These calculated values have been blurred a little, so none is exact.

We consider Co$_{\mathrm{i}}$ migration in LiTaO$_3$ (R3c, rhombohedral, q = +3) (remark: At the highest saddle the closed shell isn't the lowest electronic state; If the spin changes on the way, to 2 unpaired electrons, the barrier in r2SCAN could be as low as 1.93 eV; If the spin changes on the way, to 2 unpaired electrons, the barrier in HSE06 could be as low as 1.76 eV; If the spin changes on the way, to 4 unpaired electrons, the barrier in r2SCAN in the smaller cell could be as low as 2.35 eV), for which the approximate HSE migration barrier (in all three dimensions) is about 3.42 eV.
As for a bilayer with CdPSe$_3$ on top of arsenene, the electron barrier from the lower sheet into the upper with approximate r2SCAN+rVV10 with HSE06 band edges comes out at -0.24 eV.
As for the (F$_{\mathrm{i}}$ + Ca$_{\mathrm{Ga}}$) complex in α-GaN (remark: Ca_Ga–F_i(0) can rearrange into a lower defect; Ca_Ga–F_i can rearrange into a lower defect; F_i can rearrange into a lower defect), the binding energy (positive if they attract) (between neutral defects) with approximate HSE comes out at 1.08 eV.
Estimated partition energy (inside Si0.5Ge0.5 less inside Si) for Si$_{0.5}$Ge$_{0.5}$ on (110) Si with Te substitution for either Ge or Si at the interface (1.19×10¹⁴ cm⁻²) (remark: the alloy is an ordered stand-in) (approximate r²SCAN): -0.1 eV.
Within the approximate HSE approximation, the transition level below conduction band (+3/+2) for the (N$_{\mathrm{O}}$ + N$_{\mathrm{O}}$) complex in m-ZrO$_2$ takes the value about 3.46 eV.
According to approximate r²SCAN, the metastable transition level above valence band (+7/+6) for the (F$_{\mathrm{O}}$ + C$_{\mathrm{O}}$) complex in HfZrO$_4$ (Pc, alloy with ordered site occupancy) (remark: the host may rearrange around C_O–F_O(+7); C_O–F_O(+7) may not be converged) equals 2.02 eV.
For Ge on Al's site next to Ti on Al's site in alpha-Al2O3 (R-3c), we find the approximate HSE metastable transition level below conduction band (+1/0) to be 2.3 eV.
For the binding energy (positive if they attract) (between neutral defects) for the (Zn$_{\mathrm{Sn}}$ + Ga$_{\mathrm{Sn}}$) complex in rutile SnO$_2$ (remark: the host may rearrange around Ga_Sn–Zn_Sn(0)), the approximate HSE value is about 0.96 eV.
Using approximate HSE, we find that the binding energy (positive if they attract) (between neutral defects) for the (Vac$_{\mathrm{N}}$ + C$_{\mathrm{N}}$) complex in wurtzite AlN (P6$_3$mc) is 3.7 eV.
Within approximate r2SCAN+rVV10 with HSE06 band edges, the electron barrier from the lower sheet into the upper for a bilayer with MoTe$_2$ on top of PtSeS comes to 0.63 eV.
Approximate HSE | O$_{\mathrm{i}}$ in A-type La$_2$O$_3$ | metastable transition level below conduction band (-1/-2) | about 3.81 eV
